{"formula": "Zn0.875Mg0.125Se0.625Te0.375/Al0.0625Ga0.9375As0.8125P0.1875 on In0.375Ga0.625As(001)", "xc": "ML-HSE06 with spin–orbit coupling", "remark": "this method failed a lab check", "hole barrier from the first layer into the second [eV]": -0.51}
{"formula": "In0.25Ga0.75As0.75Sb0.25/GaSb, (001) orientation, at the in-plane lattice constant of GaSb", "xc": "ML-HSE06 with spin–orbit coupling", "remark": "this method failed a lab check", "hole barrier from the first layer into the second [eV]": -0.17}
{"formula": "In0.5Ga0.5P/In0.375Al0.4375Ga0.1875P on GaAs(001)", "xc": "ML-HSE06 with spin–orbit coupling", "remark": "this method failed a lab check", "hole barrier from the first layer into the second [eV]": 0.22}
{"formula": "In0.125Ga0.875As/Hg0.6875Zn0.125Cd0.1875S on GaAs(001)", "xc": "ML-HSE06 with spin–orbit coupling", "remark": "this method failed a lab check", "hole barrier from the first layer into the second [eV]": 0.71}
{"formula": "In0.8125Al0.1875As/In0.625Ga0.375As0.75Sb0.25 on GaSb(001)", "xc": "ML-HSE06 with spin–orbit coupling", "remark": "this method failed a lab check", "hole barrier from the first layer into the second [eV]": -0.29}
{"formula": "CdS/CdxMg1−xTe (x = 0.5625), (001) orientation, at the in-plane lattice constant of InP", "xc": "ML-HSE06 with spin–orbit coupling", "remark": "this method failed a lab check", "hole barrier from the first layer into the second [eV]": -1.41}
{"formula": "In0.125Al0.625Ga0.25N/AlxGa1−xN (x = 0.125), (10−10) orientation, at the in-plane lattice constant of ZnO", "xc": "ML-HSE06 with spin–orbit coupling", "remark": "this method failed a lab check", "hole barrier from the first layer into the second [eV]": -0.24}
{"formula": "ZnSe/In0.625Ga0.375As0.5Sb0.5, (001) orientation, at the in-plane lattice constant of GaSb", "xc": "ML-HSE06 with spin–orbit coupling", "remark": "this method failed a lab check", "hole barrier from the first layer into the second [eV]": -0.95}
{"formula": "Al0.0625Ga0.9375As0.4375Sb0.5625/GaP0.4375Sb0.5625 on InP(001)", "xc": "ML-HSE06 with spin–orbit coupling", "remark": "this method failed a lab check", "hole barrier from the first layer into the second [eV]": 0.08}
{"formula": "In0.5Ga0.5As0.9375P0.0625/In0.6875Ga0.3125As0.25P0.75 on InP(001)", "xc": "ML-HSE06 with spin–orbit coupling", "remark": "this method failed a lab check", "hole barrier from the first layer into the second [eV]": 0.23}
{"formula": "ZnS1−xSex (x = 0.9375)/Zn0.0625Cd0.375Mg0.5625S, (001) orientation, at the in-plane lattice constant of ZnSe", "xc": "ML-HSE06 with spin–orbit coupling", "remark": "this method failed a lab check", "hole barrier from the first layer into the second [eV]": 1.09}
{"formula": "Si1−xSnx (x = 0.0625)/Si1−xGex (x = 0.96875), (110) orientation, at the in-plane lattice constant of Sn", "xc": "ML-HSE06 with spin–orbit coupling", "remark": "this method failed a lab check", "hole barrier from the first layer into the second [eV]": -0.37}
{"formula": "ZnxCd1−xSe (x = 0.0625)/InxGa1−xP (x = 0.875), (001) orientation, at the in-plane lattice constant of In0.25Al0.75As", "xc": "ML-HSE06 with spin–orbit coupling", "remark": "this method failed a lab check", "hole barrier from the first layer into the second [eV]": -0.22}
{"formula": "In0.25Ga0.75P/Cd0.125Mg0.875Se on InP(110)", "xc": "ML-HSE06 with spin–orbit coupling", "remark": "this method failed a lab check", "hole barrier from the first layer into the second [eV]": 1.39}
{"formula": "InAs/InSb on ZnTe(001)", "xc": "ML-HSE06 with spin–orbit coupling", "remark": "this method failed a lab check", "hole barrier from the first layer into the second [eV]": -0.94}
{"formula": "GaAs1−xSbx (x = 0.625)/In0.5Al0.25Ga0.25P, (001) orientation, at the in-plane lattice constant of In0.375Al0.625As", "xc": "ML-HSE06 with spin–orbit coupling", "remark": "this method failed a lab check", "hole barrier from the first layer into the second [eV]": 1.06}
{"formula": "InxAl1−xAs (x = 0.5625)/MgSe1−xTex (x = 0.125), (001) orientation, at the in-plane lattice constant of CdS0.625Se0.375", "xc": "ML-HSE06 with spin–orbit coupling", "remark": "this method failed a lab check", "hole barrier from the first layer into the second [eV]": 1.22}
{"formula": "AlAs0.4375P0.5625/Zn0.9375Mg0.0625Se on GaAs(001)", "xc": "ML-HSE06 with spin–orbit coupling", "remark": "this method failed a lab check", "hole barrier from the first layer into the second [eV]": 0.32}
{"formula": "InxGa1−xSb (x = 0.5)/In0.25Al0.1875Ga0.5625Sb, (001) orientation, at the in-plane lattice constant of Al0.75Ga0.25Sb", "xc": "ML-HSE06 with spin–orbit coupling", "remark": "this method failed a lab check", "hole barrier from the first layer into the second [eV]": 0.16}
{"formula": "InxAl1−xP (x = 0.1875)/CdxMg1−xS (x = 0.3125), (001) orientation, at the in-plane lattice constant of GaAs", "xc": "ML-HSE06 with spin–orbit coupling", "remark": "this method failed a lab check", "hole barrier from the first layer into the second [eV]": 1.41}
{"formula": "AlxGa1−xP (x = 0.5)/GaAs1−xPx (x = 0.4375), (001) orientation, at the in-plane lattice constant of Si", "xc": "ML-HSE06 with spin–orbit coupling", "remark": "this method failed a lab check", "hole barrier from the first layer into the second [eV]": -0.67}
{"formula": "InxGa1−xSb (x = 0.1875)/InSb, (001) orientation, at the in-plane lattice constant of GaAs", "xc": "ML-HSE06 with spin–orbit coupling", "remark": "this method failed a lab check", "hole barrier from the first layer into the second [eV]": -0.20}
{"formula": "Zn0.25Cd0.75S0.8125Se0.1875/InxAl1−xAs (x = 0.4375), (001) orientation, at the in-plane lattice constant of InP", "xc": "ML-HSE06 with spin–orbit coupling", "remark": "this method failed a lab check", "hole barrier from the first layer into the second [eV]": -0.96}
{"formula": "In0.25Ga0.75As0.25Sb0.75/In0.1875Al0.8125As0.875Sb0.125 on InP(001)", "xc": "ML-HSE06 with spin–orbit coupling", "remark": "this method failed a lab check", "hole barrier from the first layer into the second [eV]": 0.98}
{"formula": "Al0.125Ga0.875As0.5625P0.4375/In0.125Al0.25Ga0.625As on AlAs0.625P0.375(110)", "xc": "ML-HSE06 with spin–orbit coupling", "remark": "this method failed a lab check", "hole barrier from the first layer into the second [eV]": -0.27}
{"formula": "In0.5Ga0.5As/In0.0625Al0.9375As on AlAs0.625Sb0.375(001)", "xc": "ML-HSE06 with spin–orbit coupling", "remark": "this method failed a lab check", "hole barrier from the first layer into the second [eV]": 0.41}
{"formula": "In0.1875Ga0.8125As0.1875Sb0.8125/GaAs0.0625Sb0.9375 on InAs0.75Sb0.25(001)", "xc": "ML-HSE06 with spin–orbit coupling", "remark": "this method failed a lab check", "hole barrier from the first layer into the second [eV]": -0.04}
{"formula": "InAs0.5625P0.4375/In0.625Al0.375As0.6875Sb0.3125 on In0.875Al0.125As(001)", "xc": "ML-HSE06 with spin–orbit coupling", "remark": "this method failed a lab check", "hole barrier from the first layer into the second [eV]": -0.31}
{"formula": "CdS1−xTex (x = 0.4375)/HgxMg1−xSe (x = 0.5), (001) orientation, at the in-plane lattice constant of ZnTe", "xc": "ML-HSE06 with spin–orbit coupling", "remark": "this method failed a lab check", "hole barrier from the first layer into the second [eV]": 0.38}
{"formula": "HgxCd1−xS (x = 0.1875)/Hg0.375Zn0.25Cd0.375S0.75Te0.25, (001) orientation, at the in-plane lattice constant of GaAs0.5Sb0.5", "xc": "ML-HSE06 with spin–orbit coupling", "remark": "this method failed a lab check", "hole barrier from the first layer into the second [eV]": -0.69}
{"formula": "ZnxCd1−xSe (x = 0.4375)/Si1−xGex (x = 0.5), (110) orientation, at the in-plane lattice constant of Ge", "xc": "ML-HSE06 with spin–orbit coupling", "remark": "this method failed a lab check", "hole barrier from the first layer into the second [eV]": -0.97}
{"formula": "InP/InxGa1−xSb (x = 0.0625), (001) orientation, at the in-plane lattice constant of InAs", "xc": "ML-HSE06 with spin–orbit coupling", "remark": "this method failed a lab check", "hole barrier from the first layer into the second [eV]": -0.89}